# Estimates from a network trained on simulations for materials that may not exist (not first-principles results)

ML-r2SCAN predicts that Ni2Li (space group Pnma) has a total magnetic moment per atom of 0.310 μB/atom. ML-r2SCAN+rVV10 gives the Cu (001)/B-terminated MoB2 (0001) interface an interface distance d_int of 1.82 Å. ML-r2SCAN predicts that tetragonal ZrTi5C2 (space group P4/mmm, tetragonal) has an E_coh of 6.03 eV atom⁻¹. ML-r2SCAN+U+rVV10 gives tetragonal Cs2CrCl4 (dicesium chromium tetrachloride) (space group I4/mmm, tetragonal) a largest principal plasma frequency of 1.65 eV.